Estimates, from a fitted model

# ML-estimated coefficient of thermal conductivity [W/(m K)]
R3m YAgSe2 0.96
Ni17Se15 11.7
SrPdP 19.6
InSe₃Si 1.32
hexagonal ordered Te₀.₅Se₀.₅Al (P6₃/mmc) 7.7
Ir0.6W0.4C 23.4
Nd₀.₂Pr₀.₈Ge₂Ir₂ 9.4
CoSbGd 3.66
CaCl₂₁K₇Ti₃ 0.78
Se₃Tb₂ 1.36
F₈Li₂LuTl 1.90
hexagonal Ti₄.₅Zr₀.₅Sn₃ (P6₃/mcm) 3.71
Cs₂CuCl₁.₃₅Br₂.₆₅ 0.65
PdSnY 15.6
NiO₅Sn₂ 11.3
As₃Cu₅FO₁₂ 2.68